Estimates, from a fitted model

# ML-estimated band gap E_g [electron volts]; ML-estimated bulk modulus [GPa]
GaSnAsO: 0.92, 52
Sn0.28Te0.1Pb0.9Se0.72: 0.27, 44.2
Pb0.9Cd0.1Te (Fm-3m): 0.35, 41.0
BaMgZnN2: 2.05, 82
Sn0.59Ca0.41Se: 1.22, 49.2
Hf2N2O: 2.90, 213
BiCl4FeTe: 1.61, 18.0
Cs3Sb1.1Bi0.9Cl9: 2.81, 15.2
Rb4.3Fe0.7SO6: 3.14, 34.2
NaFeCr0.5W1.5O8: 1.91, 68
KIn5S8: 2.19, 49.1
BaGa2O4: 4.99, 82
Cs2NaY0.97Ho0.03Br6: 5.48, 16.2
KGdSe2: 3.10, 38.0
Rb2CuCl2.5Br1.5: 1.91, 17.6
Bi4Zn0.3Mg0.7S7: 1.14, 48.3
CsK(HfSe4)2: 1.76, 22.6
AgScSe2: 1.35, 61
Sr0.1Zn0.9Se4Ga2: 2.51, 44.2
Cu0.42Bi1.84Sb0.16Se3: 0.63, 41.6
Sr8Ga10B12O41: 4.97, 82
InPbS3: 1.36, 44.0
NaSb(SO4)2: 4.60, 27.4
InCrSe4 (P-42c): 0.92, 35.0